Estimates from a network trained on simulations for possibly hypothetical materials.

formula  symmetry  functional  B0 [GPa]
ZrRu3Si4  R3  ML-r2SCAN  203
trigonal Zr5Nb4Sn5CN2  P-3m1  ML-r2SCAN  141
Cs2Ag2SnTe2S2  C2/c  ML-r²SCAN+rVV10  21.8
Re2OsN  P-6m2  ML-r2SCAN  367